Within ML-r²SCAN, AlNpS2 (space group P3m1, #156) is found to have an electronic contribution to the dielectric constant from r2SCAN of 10.0.
Within ML-r²SCAN and r²SCAN+rVV10, C6H15N3O7 (space group P2_1, #4) is found to have an electronic contribution to the dielectric constant of 2.47.
Within ML-HSE06, zinc tantalate (ZnTa2O6) (space group P-31m, #162) is found to have an electronic contribution to the dielectric constant of 4.47.
Bi6Fe4O15 (space group P1, #1) was studied in ML-HSE06, where its electronic contribution to the dielectric constant equals 5.59.